Machine-learning estimates, not calculations

* antiferrodistortive SrTiO3, complex of substitutional Y on the Ti sublattice and an extra, interstitial Cl atom: ML-estimated HSE06 binding energy (positive if they attract) (Y_Ti(-1) + Cl_i(+1) + h⁺ → Y_Ti–Cl_i(+1)) 0.36 eV
* silicon, Ge on Si's site next to Sr on Si's site: surrogate HSE06 energy released by the reaction Ge_Si(0) + Sr_Si(+2) → Ge_Si–Sr_Si(+2) 0.28 eV
* 4H-SiC, O atom occupying a C site next to a Sc atom occupying a Si site: ML-estimated HSE06 binding energy with the Fermi level at the conduction band's bottom 1.57 eV
* InP, complex formed by a substitutional Ga impurity at the In site and vanadium in an interstitial position: estimated HSE pair binding energy (neutral defects, positive = bound) 0.19 eV
* monoclinic ZrO2, Na on Zr's site next to Sn on Zr's site: estimated HSE06 binding energy (positive if they attract) (Na_Zr(-3) + Sn_Zr(-2) → Na_Zr–Sn_Zr(-5)) -0.8 eV
* diamond, one K atom in an interstitial position next to Ge at a site normally held by C: ML-predicted HSE06 pair binding energy at total charge -1 -0.1 eV
* cubic Y2O3, Fe on the Y sublattice with the Be-on-Y substitution as its nearest neighbour: ML-predicted HSE06 binding energy (attraction positive) for Be_Y(-1) + Fe_Y(-1) → Be_Y–Fe_Y(-2) 0.12 eV
* Si2N2O [Cmc21], nearest-neighbour configuration of the Ag-on-Si substitution and the H interstitial: surrogate HSE06 energy lowering upon pairing, Ag_Si(0) + H_i(+1) → Ag_Si–H_i(+1) 1.07 eV
* alpha-SnO [P4/nmm], complex of phosphorus substituting for oxygen and silicon at a tin site: ML-estimated HSE06 stabilization energy of the pair in P_O(-1) + Si_Sn(0) + 2 h⁺ → P_O–Si_Sn(+1) 0.83 eV
* CaF2 [Fm-3m], Mg atom occupying a Ca site paired with S at a F site: ML-predicted HSE06 energy lowering upon pairing, Mg_Ca(0) + S_F(+3) → Mg_Ca–S_F(+3) 1.05 eV
* tetragonal rutile SnO2, Al occupying one Sn site and a single Mg atom replacing Sn on neighbouring sites: ML-HSE06 complex binding energy for total charge -2 0.11 eV
* wurtzite GaN, Sc on Ga's site next to interstitial Mn: ML-HSE06 fixed-charge binding energy for Sc_Ga(0) + Mn_i(0) → Sc_Ga–Mn_i(0) 0.35 eV